Estimates, from a fitted model

Columns: ML-estimated Debye temperature [K]; ML-estimated formation enthalpy [eV/at.]; ML-estimated average atomic volume [Å³/atom]; ML-estimated hardness [gigapascals]
Be2Si2Tb, 510, -0.46, 14.75, 7.0
PtScTi, 270, -0.90, 17.76, 5.6
IBr3 (space group Cmcm), 110, -0.16, 35.4, 0.66
BaPdS3Se2Zn3, 260, -1.10, 22.7, 2.83
Pt2Ni0.94Ru0.06Ge (space group Fmmm), 270, -0.38, 13.76, 3.95
CuCr2Se3.7Te0.3, 240, -0.60, 20.0, 3.21
AgGe, 230, 0.09, 18.53, 2.06
Na11O13P2Sb, 460, -2.25, 12.43, 2.68
N4O3Se4, 180, 0.19, 17.34, 1.49
EuRu2As2, 240, -0.75, 18.80, 4.53
BiRhSr, 190, -0.64, 25.8, 2.63
HfMoPdTiV, 300, -0.35, 16.32, 5.5
P4Pd, 420, -0.32, 17.43, 8.0
Ru2Se, 290, -0.15, 15.34, 4.84
I3KNi, 130, -0.84, 34.1, 0.85
Re2Si4O, 490, -0.65, 13.27, 14.3
LaBaBiO, 190, -2.24, 29.2, 2.74
CoP2Tb6, 250, -0.84, 23.9, 4.66
Pb1.2Bi0.8Pd, 150, -0.24, 24.0, 2.22
Ba0.69Sr0.31LaNiO4, 360, -2.69, 13.73, 7.1
AuFGdTa, 220, -1.50, 18.04, 4.65
CeYZn, 190, -0.25, 27.6, 1.49
NaTe3Sb5 (space group P63/mcm), 170, -0.23, 31.5, 0.93
LuI2.4F0.6, 130, -2.03, 35.3, 1.44